Machine-learning estimates, not calculations

ML-predicted DFT-HSE06 predicts that Au_i migration in monoclinic hafnium oxide (q=+2) has a migration barrier of 3.28 eV.

ML-estimated DFT-HSE06 predicts that a single vacancy paired with a substitutional Sb dopant in diamond (carbon) has a binding energy (positive if they attract) (Sb_C(+1) + v_C(-2) → Sb_C–v_C(-1)) of 11.6 eV.